Surrogate-model predictions

We ran ML-predicted DFT-HSE06 on Na on Si's site next to Pt on C's site in 3C-SiC [F-43m] (remark: shallow levels aren't counted) and found that its (1+/2+) double donor level above the valence band is 0.47 eV.
We ran estimated DFT-HSE06 on a defect pair of carbon replacing oxygen and tungsten replacing hafnium in monoclinic HfO<sub>2</sub> and found that its binding energy of the complex (C<sub>O</sub><sup>3+</sup> + W<sub>Hf</sub><sup>1+</sup> ⇌ (C<sub>O</sub>–W<sub>Hf</sub>)<sup>4+</sup>, > 0 is attractive) is 0.51 eV.
We ran ML-DFT-HSE06 on a defect pair of beryllium replacing aluminum and niobium replacing aluminum in alpha-Al<sub>2</sub>O<sub>3</sub> and found that its binding energy of the complex (Be<sub>Al</sub><sup>1-</sup> + Nb<sub>Al</sub><sup>2-</sup> ⇌ (Be<sub>Al</sub>–Nb<sub>Al</sub>)<sup>3-</sup>, > 0 is attractive) is -0.49 eV.
When a defect pair of aluminum on a lattice site and palladium on a lattice site in Si is calculated with ML-DFT-HSE06 (remark: shallow levels aren't counted), the (1-/0) acceptor level above the valence band is 0.69 eV.
When a defect pair of gallium replacing silicon and strontium replacing silicon in α-quartz SiO<sub>2</sub> is calculated with surrogate DFT-HSE06 (remark: shallow levels aren't counted), the (1+/2+) double donor level above the valence band is 0.14 eV.
When a defect pair of lutetium replacing gallium and a nitrogen vacancy in GaN is calculated with surrogate DFT-HSE06 (remark: shallow levels aren't counted), the (0/1+) donor level above the valence band is 2.66 eV.